Values estimated by a neural network for materials that may not exist.

With ML-r²SCAN, we obtain for Na5Tb4Ge4Te16F in P4mm a specific heat c$_{v}$ at 298 K of 0.232 J/g·K. Calculations on interstitial carbon ($\mathrm{C_{i}}$) in Pa$_{2}$La$_{2}$TeC$_{2}$O$_{15}$ in P$\bar{1}$, #2 with ML-HSE (remark: further charges may be stable) yield a (-1/0) CTL below the CBM of 1.51 eV. Calculations on F on S's site in Ag6Hg3Sb4S12 in R3 (in the growth that favours it most) with ML-r2SCAN with HSE06 band edges (remark: further charges may be stable) yield a formation energy E$_{f}$ of the defect with charge -1 for a Fermi level at the top of the valence band of 2.16 eV. Calculations on NpSc$_{2}$O$_{6}$ in P4$_{2}$/mnm, #136 with ML-r²SCAN yield a c-axis hole mass m$_{h}$,c of 36 m_e. Calculations on SrAu6Si in R-3m with ML-r²SCAN yield a real permittivity ε′ at 633 nm of -4.6. Calculations on Ga$_{12}$Ca$_{3}$Sb$_{2}$P$_{12}$ in P$\bar{1}$, #2 with ML-r2SCAN and r2SCAN+rVV10 yield an electronic contribution to the polarizability of 83 Å³ per formula unit. Calculations on ZrAlAu in P-6m2 with ML-r²SCAN yield an interband ε$_{2}$ at 5 eV of 11.6. Calculations on PtZr$_{2}$Sb$_{2}$ in P6$_{3}$/mmc, #194 with ML-r²SCAN yield an electronic DOS at the Fermi energy of 0.249 per eV per atom.